Estimates, from a fitted model

# ML-estimated Vickers hardness H_V [HV]; ML-estimated highest phonon frequency ω_max [cm⁻¹]; ML-estimated bulk modulus B [GPa]; ML-estimated melting temperature [K]; ML-estimated Debye temperature Θ_D [kelvins]
RhMoO3: 1092, 685, 239, 1571, 470
Pt$_{1.01}$Cu$_{0.03}$Sn$_{1.93}$: 418, 159, 113, 1146, 200
Ti$_2$Al$_{0.7}$Sn$_{0.3}$C [P6$_3$/mmc, hexagonal]: 546, 641, 145, 2180, 630
CeGdHfNbIn: 294, 209, 72, 1518, 190
Nb$_{0.3}$Y$_{0.7}$C$_{0.93}$: 1254, 756, 155, 2545, 540
MgIn$_3$: 43.0, 164, 41.1, 601, 160
AgAsS: 133, 385, 50.0, 889, 180
LaCo$_3$B: 659, 500, 143, 1546, 340
Mn$_{1.94}$Ni$_{0.06}$B: 1730, 621, 220, 1721, 680
Hf$_2$Er$_2$O$_7$: 1326, 796, 175, 2617, 460
V$_2$RhC: 864, 622, 239, 2057, 510
Fe$_{0.03}$Te$_{2.94}$As$_{0.582}$N$_{1.358}$: 162, 597, 30.2, 659, 170
Hf$_3$In: 408, 176, 108, 2057, 250
TmTaNbVAs$_5$Os: 648, 308, 148, 1817, 330
EuGdAgS$_3$: 187, 270, 57, 1549, 240
Sc$_2$Re$_4$Ni$_2$B [Fm$\bar{3}$m, cubic]: 1134, 525, 237, 1944, 340
Rb$_3$TaBr$_8$: 58, 224, 11.1, 827, 110
RuGe$_{0.29}$Sb$_2$Te$_{0.71}$: 456, 243, 88, 1218, 260
Ti$_{0.37}$Zr$_{0.63}$B$_2$: 2379, 830, 236, 3389, 1000
Ta2Cu2O7: 800, 881, 136, 1896, 400
Hf$_{0.53}$Pd$_{0.47}$Re$_2$: 1029, 250, 299, 2707, 290
Cd3InTe2IO9: 337, 751, 57, 1224, 240
InCuGeO$_4$: 674, 795, 132, 1463, 380
Cs$_3$Be$_2$F$_7$: 149, 780, 22.1, 796, 200
YSb1.7Si0.3: 418, 293, 67, 1555, 250
Y$_3$V$_2$: 185, 232, 59, 1305, 230